{"formula": "orthorhombic rubidium manganate(001) surface", "sg": "Pnma", "xc": "ML-r²SCAN", "γ_surf [J/m2]": 0.25}